According to ML-r²SCAN, ZnMgVO₄ (P-4m2) has an incompressibility of 166 GPa.